Machine-learning estimates for known or invented materials (not calculations):

When Y₂TaCu₄Ga₃ (space group P-4m2) is calculated with ML-r2SCAN, the incompressibility K is 108 GPa.
We ran ML-r²SCAN + spin-orbit coupling on BaLaBSe₄ (space group P2₁/m) and found that its linear-in-k valence-band spin-splitting parameter is 0.0000 eV Å.